Formula	Space group	System	Theory	Remark	Result
CaZnOSe	P6₃mc, No. 186	-	ML-DFT-r2SCAN	-	conduction-band effective mass 0.230 m0
Sn	P6₃/mmc, No. 194	dilute-limit Ti incorporation	ML-DFT-r2SCAN	-	solution energy referenced to the solute's elemental chemical potential 1.20 eV
a-La₀.₇Zr₀.₃O₁.₆₅ on top of GaN	-	-	ML-r2SCAN with hybrid band edges	a learned potential made the glass; this method failed a lab check	ΔEc (insulator relative to the semiconductor) 1.75 eV
Cu₂ZnSiSe₂S₂	Pc, No. 7	titanium dopant on a copper site	ML-DFT-HSE06	further charges may be stable	ε(+/0) − Ev 1.58 eV